To the reader: each result here is what a machine-learned model estimates the named functional would give, not a calculation or measurement. Some random noise has been added.

Turning to an interstitial S atom where aluminum (fcc) meets germanium(111) (remark: an idealized interface), the ML-estimated r2SCAN meta-GGA interface segregation energy (referenced to the dopant inside the semiconductor, negative if the best interface site attracts it) amounts to -2.5 eV.
In the ML-estimated HSE06 hybrid DFT description of a pair made of O on a lattice site and S on a lattice site (O_Si–S_Si) in diamond cubic Si (Fd3̄m), the E_b (neutral defects, energy cost of separating the pair) is 2.3 eV.
ML-estimated HSE06 hybrid DFT binding energy (positive if they attract) (between neutral defects) for the (Mn_{Ga}–Zr_{Ga}) defect complex in CuAu-type In0.5Ga0.5As (ordered alloy): 0.7 eV.
Question: For the rhodium dioxide (relaxed from COD 1538934)/SiGe(001) interface with an interstitial Hf atom (remark: an idealized interface), what is the segregation energy per atom (most stable interface position minus a position inside the semiconductor) in ML-estimated r2SCAN meta-GGA? Answer: about -3.8 eV.
What does ML-estimated r2SCAN+rVV10 give for the work of separation (relaxed, with the impurity staying on whichever surface gives the lower energy) of gold(111) on rutile-structured ruthenium dioxide (100) with 2.1 Cr atoms per square nanometre between them (remark: this method has passed no lab check, and failed one on pairs that react)? 1.00 J m⁻².
Within ML-estimated r2SCAN meta-GGA, the interfacial segregation energy for an interstitial Nb atom at the junction of HfW2 and silicon(110) (remark: an idealized interface) comes to -2.6 eV.
What does ML-estimated r2SCAN meta-GGA give for the work of adhesion (energy per area to part the interface into relaxed surfaces, leaving the impurity where the energy is lower) of the CuAu(101)/titanium disilicide (111) (C54 type) interface after the addition of 8.9e14 atoms/cm² of N (remark: not checked against measurements)? about 1.4 J m⁻².
The table lists the ML-estimated r2SCAN meta-GGA dopant segregation energy (positive if the dopant prefers the semiconductor interior to every interface site) for an interstitial Ti atom at the Ta3Sn/silicon(110) interface (remark: an idealized interface) as about -2.4 eV.
Based on ML-estimated r2SCAN meta-GGA, the interfacial segregation energy (energy at the preferred interface site, taking the semiconductor interior as zero) for an interface between a-Hf0.6Mg0.4O1.6 and silicon(001) containing an interstitial Cr atom (remark: an idealized interface; a learned potential made the glass) is estimated at about 0.1 eV.
Note that the ML-estimated HSE06 hybrid DFT pair binding energy (positive if bound) for neutral pair from neutral constituents for the Sc_Si-Zr_Si complex in diamond cubic Si (Fd-3m) is about 2.64 eV.
Property: relaxed work of separation (impurity left on the energetically preferred surface); system: the chromium(110)/rock salt-structured titanium nitride (110) stack with Cl at a dose of 7.9e14 cm^-2 between the layers (remark: not checked against measurements); ML-estimated r2SCAN meta-GGA value: 0.6 J m⁻².
In ML-estimated HSE06 hybrid DFT, the pair binding energy (neutral pair from neutral constituents, positive = bound) associated with interstitial Al adjacent to W substituting for Si (Alᵢ–W_Si) in 3C-SiC (#216) is 1.9 eV.
Checked the ML-estimated HSE06 hybrid DFT complex binding energy for neutral defects (energy released on pairing) for the W_i–S_i pair in ZnSe and got 2.7 eV.
Within ML-estimated r2SCAN meta-GGA, the minimum segregation energy (interface minus semiconductor interior, at the most favourable site) for interstitial Mo located at the germanium(110)/erbium arsenide boundary (remark: an idealized interface) comes to -2.5 eV.
